Output of a DFT surrogate for possibly hypothetical materials

crystal, space group, theory, shear modulus [GPa]
KTlGa2S4, "P-1, No. 2", ML-r2SCAN meta-GGA, 12